Estimates, from a fitted model

# ML-estimated dielectric constant; ML-estimated thermal conductivity k [W/(m K)]; ML-estimated H_V [GPa]; ML-estimated bulk modulus K [GPa]; ML-estimated volume per atom [Å³]
Ca5Nb2O15Ta2 | 34.0 1.45 7.4 140 12.6
GeNbO6Ta | 64 2.28 7.5 130 12.3
Al6O12Sr4Te | 8.4 2.87 6.0 80 17.5
Sr0.3CrCa0.7P2O8 | 8.4 2.66 8.5 80 12.1
C3GaNa7O11 | 8.5 1.49 2.21 49 11.7
B2CuS4 | 8.4 5.7 5.7 80 15.3
Eu2GaNbS6 | 15.2 1.24 3.33 53 23
BBi3O9W | 40.3 1.22 4.76 72 13.6
Ba10O16Si3 | 20.1 1.39 5.8 79 16.8
Ba2DyNb0.11Ta0.89Ce0.018O6.04 | 35.7 2.76 7.9 150 15.2
Ba2KO4Y (No. 123) | 22.7 1.95 4.15 76 18.8
PbTi0.4Hf0.6O3 | 277 1.58 5.1 100 13.6
Ba1.94Ca0.06InNbMo0.02O6.06 | 32.3 3.51 9.3 150 14.2
AsInO4 | 8.9 10.6 6.2 90 12.8
GdO6PbTa | 22.9 3.20 5.9 150 13.4
CsO3Ta | 127 3.24 4.96 65 17.4
AgBiMoO8Te | 25.6 1.07 3.91 77 13.7
MoNb4O20Sr7 | 33.4 1.38 5.6 100 13.8
Ca2H2CO5 | 8.1 2.67 2.44 54 11.3
Ca3O15Sr2Ta4 | 34.6 1.46 8.2 120 13.2
Sr4PrS10B3 (Cm) | 11.0 0.85 2.89 42 23
Ni3MgV2O9 (P-3m1) | 8.6 4.71 8.5 130 10.6
CoFeMo3O8 | 14.3 4.36 7.4 150 11.0
Nb0.46Ta0.54AgO3 | 411 1.97 5.5 150 12.2
Al2As4O14Sr | 8.2 3.32 8.0 80 12.3
La2O7S2 | 12.5 3.29 3.68 90 13.6
Sr5Ta2Sb2O15 | 21.9 1.65 7.6 140 13.5
O5STlY | 13.5 1.50 2.79 54 14.9
Co3Ge1.8Si7.2B36C | 14.4 16.4 22.9 180 9.1
Co0.63Mn0.37Fe2O4 | 16.5 6.0 8.1 180 10.6
CsO8S2Sc | 7.7 2.45 3.48 28 15.8
AlNdO4Pb | 28.7 2.23 6.8 110 13.8